Estimated by a model fitted to DFT

crystal, symmetry, case, theory, result
silicon, -, 1NN complex of Ag at a site normally held by Si with the S_Si substitutional defect, ML-HSE06, binding energy (positive if they attract) (between neutral defects) 2.43 eV
diamond, -, B_C-F_i pair, ML-predicted HSE06, neutral complex dissociation energy 0.28 eV
monoclinic HfO2, P21/c, Ti atom occupying a Hf site next to a Fe atom at an interstitial site, estimated HSE06, binding energy of the complex formed via Ti_Hf(0) + Fe_i(+3) → Ti_Hf–Fe_i(+3) 0.45 eV
h-BN, P63/mmc, first-neighbour pair formed by one Hf atom in place of a host B atom and a single H interstitial, surrogate HSE06, binding energy with pair and constituents neutral 4.37 eV
theta-Al2O3, -, Be_i defect and the S-on-O substitution side by side, estimated HSE06, binding energy for S_O(+2) + Be_i(+2) → S_O–Be_i(+4) -1.6 eV
β-Ga2O3, -, F on O's site next to Y on Ga's site, ML-predicted HSE06, binding energy (positive if they attract) (Fermi level at mid-gap) 0.16 eV
zincite (ZnO), -, Li on Zn's site next to interstitial Cu, estimated HSE06, binding energy (positive if they attract) (between neutral defects) 3.46 eV
tungstenite (WS₂), "P6₃/mmc, No. 194", interstitial vanadium adjacent to oxygen on the sulfur site, ML-HSE06, binding energy (positive if they attract) (O_S(0) + vanadium_i(0) → O_S–vanadium_i(0)) 0.19 eV